Learned estimates of DFT results for possibly hypothetical materials (not calculations).

Ir$_{3}$C$_{2}$P [P6$_{3}$/mmc, #194] by ML-DFT (r2SCAN) -> ε$_{2}$ at 1.25 eV excluding the intraband (Drude) term 19.3
In$_{2}$MgSe$_{2}$S$_{2}$ [R-3m, #166] by ML-r2SCAN shifted to the HSE06 gap+SOC -> limiting efficiency of a 0.5-micrometre-thick solar cell based on the direct absorption spectrum 18.8 %